Machine-learning estimates, not calculations

| Compound | Functional | Work per unit area to separate the interface into two free surfaces [J/m²] |
|---|---|---|
| P6/mmm YCo5(10-10) on P6322 Ni3N(10-11) | ML-r2SCAN+rVV10 | 4.1 |